Surrogate-model predictions

At the ML-HSE06 level, a H_i interstitial beside a P_O substitution in monoclinic HfO2 (remark: shallow levels aren't counted) shows a ε(+4/+2) above the valence band maximum of 1.96 eV.
According to ML-predicted HSE06, W substituting for Al beside Si substituting for O in θ-Al2O3 (remark: shallow levels aren't counted) has a position of the +6/+3 level above the VBM of 1.05 eV.
According to surrogate HSE06, As on the C site paired with C replacing a Si atom in 4H-SiC (remark: shallow levels aren't counted) has a position of the 0/-1 level above the VBM of 3.04 eV.
At the estimated HSE06 level, one Ga atom in place of a host O atom in the first coordination shell of the Cu_Si substitutional defect in sinoite (Si2N2O) (remark: shallow levels aren't counted) shows a location of ε(+3/+2) above the valence band edge of 0.52 eV.
At the ML-predicted HSE06 level, a complex of Pt in place of one Si atom and an extra, interstitial Fe atom in diamond cubic Si [Fd-3m] (remark: shallow levels aren't counted) shows a thermodynamic 0/-1 level above the valence band of 0.93 eV.
At the ML-estimated HSE06 level, calcium substituting for germanium next to a zirconium atom occupying a germanium site in α-quartz GeO2 (remark: shallow levels aren't counted) shows an energy of the -1/-2 transition above the valence band top of 2.95 eV.
At the ML-estimated HSE06 level, the nearest-neighbour configuration of a single Cr interstitial and C on the Ga sublattice in wurtzite GaN [P63mc] (remark: shallow levels aren't counted) shows a ε(+1/0) above the valence band maximum of 3.02 eV.
At the ML-HSE06 level, a nearest-neighbor pair of a Cr atom at an interstitial site and substitutional In on the Si sublattice in β-Si3N4 (remark: shallow levels aren't counted) shows a ε(+1/0) above the valence band maximum of 2.12 eV.